Estimates from a network trained on simulations for real and hypothetical materials (not calculations):

- AgHg2BS4 [Pmn21], Zn on B's site, in the growth that favours it most: ML-r²SCAN with HSE06 band edges (remark: further charges may be stable) formation energy (EF = Eg/2) 0.62 eV